glassy Si23S57Te20 by ML-r2SCAN+rVV10 (remark: a learned potential made the glass) → energy of formation ΔEf -0.40 eV atom⁻¹
amorphous As49Ga28Zn23 oxide by ML-r2SCAN+rVV10 (remark: a learned potential made the glass) → energy of formation ΔEf -1.74 eV atom⁻¹
glassy 64SiO2–29ZrO2–7BaO (mol%) by ML-r2SCAN+rVV10 (remark: a learned potential made the glass) → energy of formation ΔEf -3.19 eV atom⁻¹
glassy P48Se52 by ML-r2SCAN+rVV10 (remark: a learned potential made the glass) → energy of formation ΔEf 0.02 eV atom⁻¹
glassy 62.2ZrO2–26.7SnO2–11.1La2O3 (mol%) by ML-r2SCAN+rVV10 (remark: a learned potential made the glass) → energy of formation ΔEf -3.24 eV atom⁻¹
amorphous Te71K18Ge11 oxide by ML-r2SCAN+rVV10 (remark: a learned potential made the glass) → energy of formation ΔEf -1.29 eV atom⁻¹
glassy Ge23Si35Se26Te16 by ML-r2SCAN+rVV10 (remark: a learned potential made the glass) → energy of formation ΔEf -0.04 eV atom⁻¹
amorphous Ga44In39Mo17 oxide by ML-r2SCAN+rVV10 (remark: a learned potential made the glass) → energy of formation ΔEf -1.99 eV atom⁻¹